Output of a DFT surrogate for known or invented materials:

Rh2WO6 (P42/mnm) was studied in ML-DFT (r2SCAN), where its elastic constant C33 equals 457 GPa.
YMn6Co6 (Immm) was studied in ML-DFT (r2SCAN), where its ε2 at 1.25 eV excluding the intraband (Drude) term equals 33.4.
Y10FeCo5P2 (C2/m) was studied in ML-DFT (r2SCAN), where its shear sound velocity equals 2.44 km s⁻¹.
Mg2Pt4Cu3 (C2/m) was studied in ML-DFT (r2SCAN), where its Fermi-level density of states equals 0.325 per eV per atom.